Properties predicted by machine learning for real and hypothetical materials

ZnCdSe (Zn fraction 0.1875)–InGaSb (In fraction 0.1875) heterointerface, coherently strained to (001)-oriented ZnTe
functional: ML-HSE06 + spin-orbit coupling
remark: this method failed a lab check
Ec(In0.1875Ga0.8125Sb) - Ec(Zn0.1875Cd0.8125Se): 0.51 eV